{"formula": "CaO5Tl2W", "sg": "#3", "xc": "ML-r2SCAN+rVV10", "cell volume per atom [A^3/atom]": 16.6}
{"formula": "MnIr5", "sg": "Cmmm", "xc": "ML-r²SCAN", "cell volume per atom [A^3/atom]": 14.0}
{"formula": "GeInMn2Ni2", "sg": "#10", "xc": "ML-r²SCAN", "cell volume per atom [A^3/atom]": 14.5}
{"formula": "As8Mn3Te4Zr7", "sg": "#47", "xc": "ML-r²SCAN", "cell volume per atom [A^3/atom]": 22.3}
{"formula": "Ba4Cu5Mn3O24Sr4", "sg": "#1", "xc": "ML-r2SCAN+U", "cell volume per atom [A^3/atom]": 12.2}
{"formula": "Ag9Se3Te", "sg": "#156", "xc": "ML-r²SCAN", "cell volume per atom [A^3/atom]": 22.0}
{"formula": "C7H5ClN4", "sg": "#2", "xc": "ML-r2SCAN+rVV10", "cell volume per atom [A^3/atom]": 10.8}
{"formula": "CoCu2LuO5", "sg": "#4", "xc": "ML-r2SCAN+U", "cell volume per atom [A^3/atom]": 10.8}